Estimated by a model fitted to DFT

compound  symmetry  case  method  result
gallium nitride  -  (S_N–Sb_Ga) defect complex  ML-estimated HSE06 hybrid DFT  binding energy Eb for (S_N–Sb_Ga)³⁺ from S_N⁺ + Sb_Ga²⁺ (> 0 is attractive) -1.43 eV
zinc-blende ZnS  F-43m  Cd on Zn's site next to Na on Zn's site  ML-estimated HSE06 hybrid DFT  binding energy Eb for neutral defects (> 0 is attractive) 0.6 eV
2H-tungsten disulfide  -  (As_S–Be_i) defect complex  ML-predicted HSE06 hybrid DFT  binding energy Eb for neutral defects (> 0 is attractive) 1.54 eV
wurtzite beryllium oxide  P6_3mc  (Li_Be–Si_Be) defect complex  estimated HSE06 hybrid DFT  binding energy Eb for (Li_Be–Si_Be)⁻ from Li_Be⁻ + Si_Be⁰ (> 0 is attractive) 0.35 eV
hexagonal lanthana  P-3m1  (Ga_La–O_i) defect complex  surrogate HSE06 hybrid DFT  binding energy Eb for neutral defects (> 0 is attractive) 0.07 eV
aluminum nitride  -  (Cl_N–V_Al) defect complex  ML-estimated HSE06 hybrid DFT  binding energy Eb for neutral defects (> 0 is attractive) 9.5 eV
zinc-blende SiGe  F-43m  Bi on Ge's site next to interstitial H, an ordered alloy  estimated HSE06 hybrid DFT  binding energy Eb for neutral defects (> 0 is attractive) 1.62 eV
GaAs  -  complex formed by Br replacing As and Ti replacing Ga  surrogate HSE06 hybrid DFT  binding energy Eb for (Br_As–Ti_Ga)⁰ from Br_As⁰ + Ti_Ga⁰ (> 0 is attractive) 0.5 eV
alpha-quartz GeO2  P3121  F on O's site next to Li on Ge's site  surrogate HSE06 hybrid DFT  binding energy Eb for n-type limit, EF = Ec (> 0 is attractive) 1.26 eV
monoclinic HfO2  P21/c  Y on Hf's site next to interstitial N  ML-estimated HSE06 hybrid DFT  binding energy Eb for (Y_Hf–N_i)²⁺ from Y_Hf⁻ + N_i³⁺ (> 0 is attractive) 1.08 eV
zinc oxide  -  (As_Zn–Sn_Zn) defect complex  ML-HSE06 hybrid DFT  binding energy Eb for (As_Zn–Sn_Zn)²⁺ from As_Zn⁺ + Sn_Zn⁺ (> 0 is attractive) -0.14 eV
baddeleyite (zirconium dioxide)  -  (Ni_Zr–Ta_Zr) defect complex  surrogate HSE06 hybrid DFT  binding energy Eb for (Ni_Zr–Ta_Zr)⁻ from Ni_Zr²⁻ + Ta_Zr⁺ (> 0 is attractive) 0.51 eV
c-indium(III) oxide  -  (Ca_In–F_i) defect complex  estimated HSE06 hybrid DFT  binding energy Eb for (Ca_In–F_i)⁻ from Ca_In⁻ + F_i⁰ (> 0 is attractive) 0.55 eV
ceria (cerium dioxide)  -  (Ce_O–Sc_Ce) defect complex  ML-HSE06 hybrid DFT  binding energy Eb for (Ce_O–Sc_Ce)⁰ from Ce_O⁺ + Sc_Ce⁻ (> 0 is attractive) 1.72 eV
α-Al2O3  R-3c  Si on Al's site next to interstitial Co  ML-estimated HSE06 hybrid DFT  binding energy Eb for (Si_Al–Co_i)³⁺ from Si_Al⁺ + Co_i²⁺ (> 0 is attractive) -0.79 eV
beta-silicon nitride  -  (La_Si–Ti_Si) defect complex  estimated HSE06 hybrid DFT  binding energy Eb for p-type limit, EF = Ev (> 0 is attractive) 0.54 eV